Compound  Method  Remark  Result
InxGa1−xAs (x = 0.5)/Si1−xGex (x = 0.40625) interface, (001) orientation, at the in-plane lattice constant of In0.375Al0.625As  ML-HSE06+SOC  this method failed a lab check  valence band offset (In0.5Ga0.5As relative to Si0.59375Ge0.40625) -0.21 eV
InAs/MgSe1−xTex (x = 0.375) interface, (110) orientation, at the in-plane lattice constant of MgS0.3125Te0.6875  ML-HSE06+SOC  this method failed a lab check  valence band offset (InAs relative to MgSe0.625Te0.375) 1.15 eV
Ge/AlAs1−xPx (x = 0.875) interface, (001) orientation, at the in-plane lattice constant of In0.3125Ga0.6875As  ML-HSE06+SOC  this method failed a lab check  valence band offset (Ge relative to AlAs0.125P0.875) 1.35 eV
InxGa1−xAs (x = 0.25)/InxGa1−xP (x = 0.625) interface, (110) orientation, at the in-plane lattice constant of In0.1875Al0.6875Ga0.125P  ML-HSE06+SOC  this method failed a lab check  valence band offset (In0.25Ga0.75As relative to In0.625Ga0.375P) 0.54 eV
InxAl1−xP (x = 0.625)/AlAs1−xSbx (x = 0.75) interface, (001) orientation, at the in-plane lattice constant of InP  ML-HSE06+SOC  this method failed a lab check  valence band offset (In0.625Al0.375P relative to AlAs0.25Sb0.75) -0.78 eV
In0.125Al0.375Ga0.5N/In0.0625Al0.75Ga0.1875N on GaN(0001)  ML-HSE06+SOC  this method failed a lab check  valence band offset (In0.125Al0.375Ga0.5N relative to In0.0625Al0.75Ga0.1875N) 0.32 eV
In0.0625Ga0.9375As/In0.1875Al0.8125As0.625Sb0.375 on GaAs(001)  ML-HSE06+SOC  this method failed a lab check  valence band offset (In0.0625Ga0.9375As relative to In0.1875Al0.8125As0.625Sb0.375) -0.25 eV
Si1−xGex (x = 0.8125)/Ge1−xSnx (x = 0.03125) interface, (001) orientation, at the in-plane lattice constant of Si  ML-HSE06+SOC  this method failed a lab check  valence band offset (Si0.1875Ge0.8125 relative to Ge0.96875Sn0.03125) -0.28 eV
In0.5Al0.5As/Al0.25Ga0.75As0.375Sb0.625 on InP(001)  ML-HSE06+SOC  this method failed a lab check  valence band offset (In0.5Al0.5As relative to Al0.25Ga0.75As0.375Sb0.625) -0.71 eV
In0.5Al0.5As/In0.625Al0.375As0.75Sb0.25 on GaSb(001)  ML-HSE06+SOC  this method failed a lab check  valence band offset (In0.5Al0.5As relative to In0.625Al0.375As0.75Sb0.25) -0.19 eV
In0.0625Ga0.9375As0.625P0.375/InxGa1−xP (x = 0.3125) interface, (001) orientation, at the in-plane lattice constant of GaAs  ML-HSE06+SOC  this method failed a lab check  valence band offset (In0.0625Ga0.9375As0.625P0.375 relative to In0.3125Ga0.6875P) 0.28 eV
In0.375Al0.0625Ga0.5625As/In0.125Al0.5625Ga0.3125As0.5P0.5 interface, (001) orientation, at the in-plane lattice constant of Si0.25Ge0.75  ML-HSE06+SOC  this method failed a lab check  valence band offset (In0.375Al0.0625Ga0.5625As relative to In0.125Al0.5625Ga0.3125As0.5P0.5) 0.65 eV
InxAl1−xP (x = 0.75)/GaAs1−xSbx (x = 0.3125) interface, (001) orientation, at the in-plane lattice constant of InP  ML-HSE06+SOC  this method failed a lab check  valence band offset (In0.75Al0.25P relative to GaAs0.6875Sb0.3125) -0.83 eV
AlxGa1−xSb (x = 0.75)/InAs interface, (001) orientation, at the in-plane lattice constant of Zn0.25Cd0.75Se  ML-HSE06+SOC  this method failed a lab check  valence band offset (Al0.75Ga0.25Sb relative to InAs) 0.40 eV
Si1−xGex (x = 0.3125)/Si1−xGex (x = 0.5) interface, (001) orientation, at the in-plane lattice constant of Si  ML-HSE06+SOC  this method failed a lab check  valence band offset (Si0.6875Ge0.3125 relative to Si0.5Ge0.5) -0.19 eV
Si1−xGex (x = 0.6875)/Si1−xGex (x = 0.9375) interface, (001) orientation, at the in-plane lattice constant of Si  ML-HSE06+SOC  this method failed a lab check  valence band offset (Si0.3125Ge0.6875 relative to Si0.0625Ge0.9375) -0.27 eV